Estimated by a model fitted to DFT

Calculations on the rhenium-scandium pair (Re_{Cd}–Sc_{Cd}) in zinc-blende CdTe with estimated DFT-HSE06 yield a complex binding energy (positive = bound) for Fermi level in the middle of the gap of -0.16 eV.